Approximate values from a learned model for materials that may not exist (not first-principles results)

Q: What does ML-r2SCAN+D3 give for a-As0.37Te0.28Ge0.25O0.1 (remark: a learned potential made the glass)?
A: The formation energy is -0.04 eV/atom.

Q: What does ML-r²SCAN give for amorphous Si74Ti19Y7 oxide (remark: a learned potential made the glass)?
A: The formation energy is -3.01 eV/atom.

Q: What does ML-r2SCAN+D3 give for a-Ge0.4Se0.39S0.15Sb0.06 (remark: a learned potential made the glass)?
A: The formation energy is -0.15 eV/atom.

Q: What does ML-r²SCAN give for amorphous silicon aluminum oxynitride (Si0.59Al0.41O1.35N0.296) (remark: a learned potential made the glass)?
A: The formation energy is -2.60 eV/atom.